ML-HSE06 + spin-orbit coupling gives the interface of In₀.₅Ga₀.₅As₀.₁₈₇₅P₀.₈₁₂₅ with In₀.₃₇₅Al₀.₆₂₅P₀.₉₃₇₅Sb₀.₀₆₂₅ on a (110) GaAs substrate (remark: this method failed a lab check) a band offset VBM(In₀.₅Ga₀.₅As₀.₁₈₇₅P₀.₈₁₂₅) − VBM(In₀.₃₇₅Al₀.₆₂₅P₀.₉₃₇₅Sb₀.₀₆₂₅) of 0.21 eV. ML-HSE06 + spin-orbit coupling gives the interface of InAs with AlₓGa₁₋ₓP (x = 0.375) on a (001) GaP substrate (remark: this method failed a lab check) a band offset VBM(InAs) − VBM(Al₀.₃₇₅Ga₀.₆₂₅P) of 1.23 eV. ML-HSE06 + spin-orbit coupling predicts that the interface of Al₀.₁₂₅Ga₀.₈₇₅As₀.₆₈₇₅Sb₀.₃₁₂₅ with MgSe on a (110) InP substrate (remark: this method failed a lab check) has a band offset VBM(Al₀.₁₂₅Ga₀.₈₇₅As₀.₆₈₇₅Sb₀.₃₁₂₅) − VBM(MgSe) of 2.25 eV. ML-HSE06 + spin-orbit coupling predicts that Ge/In0.1875Al0.0625Ga0.75As0.8125P0.1875 on Ge(110) (remark: this method failed a lab check) has a band offset VBM(Ge) − VBM(In₀.₁₈₇₅Al₀.₀₆₂₅Ga₀.₇₅As₀.₈₁₂₅P₀.₁₈₇₅) of 0.63 eV. ML-HSE06 + spin-orbit coupling gives the interface of Ge with Ge on a (110) Ge substrate (remark: this method failed a lab check) a band offset VBM(first layer) − VBM(second layer) of 0.00 eV. ML-HSE06 + spin-orbit coupling gives the interface of In₀.₀₆₂₅Ga₀.₉₃₇₅P₀.₇₅Sb₀.₂₅ with AlAs on a (001) AlSb substrate (remark: this method failed a lab check) a band offset VBM(In₀.₀₆₂₅Ga₀.₉₃₇₅P₀.₇₅Sb₀.₂₅) − VBM(AlAs) of 0.55 eV. ML-HSE06 + spin-orbit coupling gives Al0.75Ga0.25As0.625Sb0.375/Al0.125Ga0.875As0.1875Sb0.8125 on InP(001) (remark: this method failed a lab check) a band offset VBM(Al₀.₇₅Ga₀.₂₅As₀.₆₂₅Sb₀.₃₇₅) − VBM(Al₀.₁₂₅Ga₀.₈₇₅As₀.₁₈₇₅Sb₀.₈₁₂₅) of -0.66 eV. ML-HSE06 + spin-orbit coupling gives the interface of GaAs₁₋ₓSbₓ (x = 0.625) with InP on a (001) In₀.₁₈₇₅Al₀.₈₁₂₅As substrate (remark: this method failed a lab check) a band offset VBM(GaAs₀.₃₇₅Sb₀.₆₂₅) − VBM(InP) of 1.03 eV. ML-HSE06 + spin-orbit coupling predicts that the interface of InₓAl₁₋ₓAs (x = 0.5) with InAs₁₋ₓSbₓ (x = 0.25) on a (110) GaSb substrate (remark: this method failed a lab check) has a band offset VBM(In₀.₅Al₀.₅As) − VBM(InAs₀.₇₅Sb₀.₂₅) of -0.42 eV. ML-HSE06 + spin-orbit coupling gives the interface of ZnSe with In₀.₄₃₇₅Al₀.₄₃₇₅Ga₀.₁₂₅As on a (001) InP substrate (remark: this method failed a lab check) a band offset VBM(ZnSe) − VBM(In₀.₄₃₇₅Al₀.₄₃₇₅Ga₀.₁₂₅As) of -0.52 eV. ML-HSE06 + spin-orbit coupling gives ZnO/Al0.0625Ga0.9375N on ZnO(0001) (remark: this method failed a lab check) a band offset VBM(ZnO) − VBM(Al₀.₀₆₂₅Ga₀.₉₃₇₅N) of 0.08 eV. ML-HSE06 + spin-orbit coupling predicts that the interface of In₀.₉₃₇₅Al₀.₀₆₂₅As₀.₈₇₅Sb₀.₁₂₅ with GaSb on a (001) InP substrate (remark: this method failed a lab check) has a band offset VBM(In₀.₉₃₇₅Al₀.₀₆₂₅As₀.₈₇₅Sb₀.₁₂₅) − VBM(GaSb) of -0.55 eV.